Surrogate-model predictions

compound	symmetry	case	method	remark	result
α-quartz SiO2	-	nearest-neighbour configuration of Fe at an interstitial site and the Li-on-Si substitution	ML-estimated HSE06	shallow levels aren't counted	ε(-2/-3) measured down from the conduction band edge 0.6 eV
4H-SiC	P63mc	Cl on C's site next to Fe on Si's site	ML-HSE06	-	E_B (neutral) 3.8 eV
GeO2	-	Fe_Ge–V_Ge pair in the -4 charge state, rutile	ML-predicted HSE06	-	energy barrier for diffusion (excluding formation) 2.7 eV
germanium	-	Ga occupying one Ge site adjacent to substitutional Ag on the Ge site	estimated HSE06	shallow levels aren't counted	location of ε(0/-1) above the valence band edge 0.17 eV
baddeleyite (ZrO2)	-	Ge on the Zr sublattice and C at an interstitial site side by side	estimated HSE06	shallow levels aren't counted	(0/-2) level measured from the valence band maximum 3.66 eV
beta-Ga2O3	-	vacancy on the gallium site beside tungsten substituting for gallium	estimated HSE06	-	association energy for W_Ga(+2) + v_Ga(-2) → W_Ga–v_Ga(0) 3.38 eV
ferroelectric orthorhombic HfO2	-	W on the Hf site beside a Sr atom occupying a Hf site	surrogate HSE06	shallow levels aren't counted	transition level above valence band (-5/-6) 5.67 eV
rhombohedral LaAlO3	-	N_O substitutional defect and the Cu interstitial side by side	ML-predicted HSE06	-	binding energy (positive if they attract) (N_O(+3) + Cu_i(+2) → N_O–Cu_i(+5)) -0.78 eV